amorphous Al85Hf7Ta4La4 oxide was studied in ML-r²SCAN+rVV10 (remark: a learned potential made the glass), where its density ρ equals 4.23 g/cc.
Within ML-r²SCAN+U+rVV10, Cl2 O2 Rh1 V1 (Pmm2, orthorhombic) is found to have a hole mass of 1.50 mₑ.